O10 S1 Sc3 V1 (C2/c); ML-DFT (r2SCAN); electronic permittivity 4.12
Ga1 Mn2 Ti1 (Fm-3m); ML-DFT (r2SCAN); predicted band gap 0.00 eV
B2O3-SiO2-Li2O glass (28.6 mol% B2O3 and 14.3 mol% Li2O, balance SiO2); ML-DFT (r2SCAN) (remark: a learned potential made the glass); static dielectric constant 4.56
Eu/ZnO (000-1) metal-semiconductor junction; ML-DFT (r2SCAN); interface energy -5.60 J/m²